Estimates only: a machine-learned model predicted what each named method would give, and no value below is a calculation or measurement. Some random noise has been added.

[surrogate HSE06] The neutral complex binding energy for substitutional As and C at an interstitial site on neighbouring sites in germanium is 1.2 eV.
Q: What is the surrogate r2SCAN best-site segregation energy for one F atom in an interstitial position located at the Si(110)/Mg boundary (remark: an idealized interface)? A: -3.4 eV.
For the Pt(001)-on-antifluorite-type Li2O(110) interface carrying 10.2 atoms/nm² of Cl (remark: this method failed a lab check: a work of adhesion's change between two substrates), the surrogate r2SCAN+rVV10 relaxed adhesion energy (work per area to split the interface, minimized over which surface keeps the impurity) is 0.9 J/m².
Method: surrogate r2SCAN; property: relaxed work of separation (impurity left on the energetically preferred surface); structure: the Ni(111)/Bi2O3(-101) (bismite structure) stack with an amount of B equivalent to 0.17 ML between the layers (remark: not checked against measurements); value: about 2.3 J/m2.
The predicted interface segregation energy for C at a site normally held by Si where amorphous Ga0.7La0.3O1.5 meets Si(001) (remark: an idealized interface; a learned potential made the glass), using surrogate r2SCAN, is -0.9 eV.
The surrogate r2SCAN+rVV10 value of the film-substrate work of separation (including relaxation, with the impurity remaining on the surface where it is more stable) for a film of In(101) on LiNbO3(11-20) (lithium niobate structure) with Mn at an areal density of 4.9 nm^-2 at the interface (remark: this method failed a lab check: a work of adhesion's change between two substrates) is about 0.4 J/m2.
We report the surrogate r2SCAN segregation energy (minimum dopant energy over interface sites minus its energy within the semiconductor) for NbH2 on Si(110) with the Fe interstitial at the interface (remark: an idealized interface) as -1.9 eV.
The surrogate r2SCAN result for the segregation energy (final minus initial energy as the dopant leaves the semiconductor interior for the best interface site) of Te occupying one Si site placed at the Mo-on-Si(111) interface (remark: an idealized interface) is -2.0 eV.
We report the surrogate HSE06 neutral-state binding energy for the Ta_i defect adjacent to the Al_i defect in Si as 0.9 eV.
The predicted trapping energy (energy released when the neutral cluster binds one more neutral interstitial) for interstitial Ag trapped by the dopant-decorated vacancy BV in germanium, using surrogate HSE06, is 4.1 eV.
The dopant segregation energy that surrogate r2SCAN assigns to a single Pd interstitial at the buried interface of ErSi (CrB type)-covered Si(110) (remark: an idealized interface) is -1.8 eV.
